Neural-network predictions for materials that may not exist (not first-principles results)

We ran ML-r²SCAN on Ac2Hf2Ti2O11 (P312) and found that its vibrational free energy (50 K) is 62 meV/atom.

When UPt6Cd (P4/mmm, No. 123) is calculated with ML-r²SCAN, the vibrational free energy (50 K) is 19 meV/atom.

When Cu2MgSiSe3S (Cm, No. 8) is calculated with ML-r²SCAN, the vibrational free energy (50 K) is 36 meV/atom.

When CoPtTeO6 (P-31c, No. 163) is calculated with ML-r2SCAN+U, the vibrational free energy (50 K) is 74 meV/atom.

When Y4Hf2Ni16Pd7 (Fm-3m) is calculated with ML-r²SCAN, the vibrational free energy (50 K) is 30 meV/atom.

When Al3In6As2PS6 (Pmn2_1, No. 31) is calculated with ML-r2SCAN+rVV10, the vibrational free energy (50 K) is 38 meV/atom.

We ran ML-r²SCAN on NdSbO4 (P2/c, No. 13) and found that its vibrational free energy (50 K) is 66 meV/atom.

When Sc2CrBi2SO11 (C2/c, No. 15) is calculated with ML-r²SCAN, the vibrational free energy (50 K) is 73 meV/atom.